# Approximate values from a learned model for known or invented materials

ML-DFT (r2SCAN) predicts that PuIrGe₂ in Immm, #71 has an estimated band-gap energy of 0.00 eV.
ML-r2SCAN+rVV10 predicts that LiMnH₅C₃O₆ in P2₁/c, #14 has an elastic shear modulus of 12.9 GPa.